Bi in Ni at 800 K; ML-DFT-r2SCAN; free energy of segregation to grain boundaries -1.14 eV